Within ML-r2SCAN, Yb(SO3)F (I-4c2) is found to have a Debye temperature of 340 K.
Within ML-r²SCAN+rVV10, Fm-3m YSe(100) on P4/nmm NdSF(001) is found to have a shortest interfacial contact distance of 2.75 Å.